Estimates for ideal, clean interfaces

formula, theory, remark, work of separation [J/m²]
Au(001) bonded to C-ended W₂C(110), ML-estimated r²SCAN+rVV10, "this method has passed no lab check, and failed one on pairs that react", 2.5
Pd₂Si(101̄0) (P6̄2m) on a Ru(101̄0) (P6₃/mmc) substrate, ML-estimated r²SCAN+rVV10, -, 4
I4/mcm Mo2B(001) on I41/a SrWO4(001), ML-estimated r²SCAN+rVV10, this method failed a lab check: work of separation, 1.6
AgMg(110) bonded to NbN(110), ML-estimated r²SCAN+rVV10, "this method has passed no lab check, and failed one on pairs that react", 2.5
FeAl₃Si₂(100) (Pbcn) on a RuB₂(100) (Pmmn) substrate, ML-estimated r²SCAN+rVV10, -, 3
CuGaS₂(103) (I4̄2d) on an Y₂MoO₆(110) (C2/c) substrate, ML-estimated r²SCAN+rVV10, -, 1
Fd-3m ScNi2(111) on Fm-3m CaSe(100), ML-estimated r²SCAN+rVV10, this method failed a lab check: work of separation, 1.2
Pm-3m TmTl(111) on R-3m Y2C(0001), ML-estimated r²SCAN+rVV10, -, 2